Machine-learning estimates, not calculations

According to estimated r²SCAN+rVV10, cubic NaBr (100) with a rhombohedral Zr3O (0001) overlayer (remark: this method failed a lab check: work of separation) has a work per unit area to separate the interface into two free surfaces of 0.52 J/m².